Machine-learning estimates, not calculations

| Formula | Space group | Case | Functional | Remark | Result |
|---|---|---|---|---|---|
| silicon (Si) | - | migration of the C(Si)–V(Si) pair, q=0 | ML-estimated DFT (r2SCAN) | - | migration barrier 2.67 eV |
| α-alumina | - | P replacing O next to Ga replacing Al | ML-predicted hybrid DFT (HSE06) | shallow levels aren't counted | transition level above valence band (0/-1) 3.54 eV |
| orthorhombic nickel monosilicide | #62 | migration of the N(Ni)–V(Ni) pair | estimated DFT (r2SCAN) | - | migration barrier 2.25 eV |
| gallium nitride (GaN) | - | interstitial Co atom next to Ta replacing Ga | estimated hybrid DFT (HSE06) | - | binding energy (positive if they attract) (Ta_Ga(0) + Co_i(+1) + e⁻ → Ta_Ga–Co_i(0)) 0.54 eV |
| zinc blende Si0.5Ge0.5 | #216 | Ge monovacancy next to In replacing Ge, an ordered alloy | ML-estimated hybrid DFT (HSE06) | shallow levels aren't counted | transition level above valence band (0/-1) 0.18 eV |
| HfZrO4 | Pc | As on Hf's site next to Li on Hf's site, an ordered alloy | ML-hybrid DFT (HSE06) | shallow levels aren't counted | transition level above valence band (-4/-6) 5.22 eV |
| alpha-calcium fluoride | - | antisite F on the Ca sublattice next to Be replacing Ca | ML-hybrid DFT (HSE06) | - | binding energy (positive if they attract) (between neutral defects) 0.87 eV |
| rhombohedral LaAlO3 | R-3c | In on La's site next to a vacancy of La | ML-hybrid DFT (HSE06) | - | binding energy (positive if they attract) (Fermi level at mid-gap) 0.11 eV |
| gallium phosphide (GaP) | - | Nb replacing Ga next to Al replacing Ga | estimated hybrid DFT (HSE06) | shallow levels aren't counted | transition level above valence band (+1/0) 1.07 eV |
| 4H-silicon carbide | - | K replacing C next to I replacing Si | ML-hybrid DFT (HSE06) | shallow levels aren't counted | transition level above valence band (+2/+1) 0.98 eV |
| bixbyite indium oxide | #206 | interstitial O next to Br replacing O | estimated hybrid DFT (HSE06) | - | binding energy (positive if they attract) (Br_O(+1) + O_i(0) → Br_O–O_i(+1)) 0.28 eV |
| gallium antimonide (GaSb) | - | Ca(i) migration, q=+2 | ML-DFT (r2SCAN) | - | migration barrier 1.27 eV |